Surrogate-model predictions for materials that may not exist (not calculations)

monoclinic Cs₄In₂Ga₂Co₃O₁₂ [Cc] was studied in ML-r2SCAN+U, where its CBM effective mass equals 14 mₑ. The (100) surface of V6AlSb [Pm-3] was studied in an ML model of the study of adsorption in HSE06+D4 (starting from r2SCAN's structures), where its HSE06-D4 adsorption energy of HCOO equals -3.5 eV.